1. triclinic K2Au3Si4O8 (space group P-1, no. 2): ML-r2SCAN meta-GGA mass density 4.95 g/cm^3
2. orthorhombic Ti4SiC2 (space group Cmcm, no. 63): ML-r2SCAN meta-GGA mass density 4.58 g/cm^3
3. tetragonal CdAl2Se4 (cadmium aluminum selenide) (space group I-42m, no. 121): ML-r2SCAN+rVV10 mass density 4.50 g/cm^3
4. tetragonal Hf2Re (space group P42/mnm, no. 136): ML-GGA-PBEsol mass density 15.7 g/cm^3
5. tetragonal Pt7InGe2 (space group I4/mmm, no. 139): ML-r2SCAN meta-GGA mass density 16.5 g/cm^3
6. orthorhombic H2ZrO3 (space group Cmcm, no. 63): ML-r2SCAN+U mass density 3.62 g/cm^3
7. monoclinic Li2HgGeSe2S2 (space group C2, no. 5): ML-r2SCAN meta-GGA mass density 4.65 g/cm^3
8. FeNi2(PO4)2 (space group P3m1): ML-r2SCAN+U mass density 4.17 g/cm^3